A fitted model's guesses for real and hypothetical materials:

When LiCa₂Sb [P4/mmm] is calculated with ML-r2SCAN+rVV10, the reflectance at the local minimum of the reflection spectrum is 27.4 %.
We ran ML-r²SCAN on Au₅Pd₂Mg [Pbam] and found that its reflectance at the local minimum of the reflection spectrum is 50.6 %.
We ran ML-r²SCAN on IrRhMg₂ [P3₁] and found that its reflectance at the local minimum of the reflection spectrum is 51.6 %.
We ran ML-r²SCAN on ScAgMg11 [C2/m] and found that its reflectance at the local minimum of the reflection spectrum is 72.1 %.
When Sr₁₀Ga₇Si₅Ni₁₄ [Pm-3m] is calculated with ML-r²SCAN, the reflectance at the local minimum of the reflection spectrum is 39.1 %.
When Ta₂Si₁₂Ni₃Ag₆Ir₂₃ [I-4] is calculated with ML-r²SCAN, the reflectance at the local minimum of the reflection spectrum is 47.4 %.
We ran ML-r²SCAN on Al₄Rh₄La₃ [I-43m] and found that its reflectance at the local minimum of the reflection spectrum is 44.6 %.
We ran ML-r²SCAN on La₃LiSi₂₃ [Pm-3n] and found that its reflectance at the local minimum of the reflection spectrum is 37.2 %.